| crystal | space group | functional | ΔE$_f$ [eV atom⁻¹] |
|---|---|---|---|
| Na$_2$Zn$_2$O$_3$ | P4$_3$2$_1$2, No. 96 | ML-r2SCAN+U | -1.62 |
| La2Te | C2/m | ML-r2SCAN+rVV10 | -1.19 |
| ordered ScIn$_{0.5}$Al$_{0.5}$ | I4/mmm, No. 139 | ML-r2SCAN | -0.48 |
| AgGe$_8$As$_7$S$_8$ | P1, No. 1 | ML-r2SCAN+rVV10 | -0.15 |
| ZnGaGeAs$_3$ | I4$_1$/a, No. 88 | ML-r2SCAN+rVV10 | -0.22 |
| Tl$_4$Th$_2$(P$_2$S$_6$)$_3$ | P$\bar{1}$, No. 2 | ML-r2SCAN+rVV10 | -0.78 |
| La$_7$Y$_{24}$GaO$_{48}$ | R$\bar{3}$, No. 148 | ML-HSE06 | -3.60 |
| HfGe4Bi5 | Pm | ML-r2SCAN+rVV10 | -0.01 |
| Os$_4$Si$_3$ | I$\bar{4}$3d, No. 220 | ML-r2SCAN | -0.01 |
| Bi$_8$Ge$_6$S$_{23}$(S$_2$) | P1, No. 1 | ML-HSEsol | -0.36 |
| AuTeSe | P$\bar{3}$m1, No. 164 | ML-rev-vdW-DF2 | 0.02 |
| Ti$_6$AlGaO$_{16}$ | P2$_1$/m, No. 11 | ML-r2SCAN+U | -3.01 |
| LaPt$_5$Si$_2$ | Immm, No. 71 | ML-r2SCAN | -0.98 |
| BaSr$_3$In$_6$Pd$_{25}$ | I4/mmm, No. 139 | ML-r2SCAN | -0.52 |
| Mg$_6$Ni$_5$ | Immm, No. 71 | ML-r2SCAN | -0.06 |
| ThZr$_5$Co$_2$ | Amm2, No. 38 | ML-PBEsol | -0.13 |
| RhIrZnGe | F-43m | ML-r2SCAN | -0.34 |
| Sc$_2$Zn$_3$Ga$_2$Fe$_5$Co$_3$Ir$_3$ | F$\bar{4}$3m, No. 216 | ML-r2SCAN | -0.28 |
| RbIn$_5$S$_8$ | C2/m, No. 12 | ML-HSE06 | -0.80 |
| TlHO | P2$_1$/c, No. 14 | ML-HSE06 | -0.70 |
| HgY$_2$F$_6$ | Imm2, No. 44 | ML-r2SCAN+rVV10 | -3.84 |
| GdY$_{17}$FeGa$_5$O$_{36}$ | Cm, No. 8 | ML-r2SCAN | -3.43 |
| HfBi$_2$H | R3m, No. 160 | ML-r2SCAN | -0.23 |
| Hf$_{17}$H$_{17}$NO$_2$Pt | P2$_1$, No. 4 | ML-r2SCAN+rVV10 | -0.86 |
| Nb$_2$Rh$_3$In | P4/mmm, No. 123 | ML-r2SCAN | -0.47 |
| Na$_{16}$Cd$_7$PdGe$_8$O$_{32}$ | P1, No. 1 | ML-r2SCAN | -1.73 |
| Cs$_2$Ba$_4$ZrSeS$_{10}$ | C2/c, No. 15 | ML-r2SCAN | -1.70 |
| Ca$_2$NbMoO$_6$ | P2$_1$/c, No. 14 | ML-r2SCAN | -2.93 |
| CaHgSb$_2$F$_{10}$ | Pmn2$_1$, No. 31 | ML-r2SCAN+rVV10 | -2.70 |
| LaTiTaO$_6$ | P312, No. 149 | ML-r2SCAN | -3.47 |
| Y$_4$VSbTe$_6$O$_3$ | P$\bar{1}$, No. 2 | ML-HSE06 | -1.96 |
| Ag$_2$ZnIn$_2$S$_5$ | Cm, No. 8 | ML-r2SCAN+rVV10 | -0.62 |